These calculated values have been blurred a little, so none is exact

β-Ga2O3, In on Ga's site next to Ti on Ga's site; approximate HSE06; binding energy, neutral complex from neutral partners -0.01 eV
polar orthorhombic HfO2, complex of Al replacing a Hf atom and a Si atom occupying a Hf site; approximate HSE06; -1/-3 level below the conduction band minimum 0.38 eV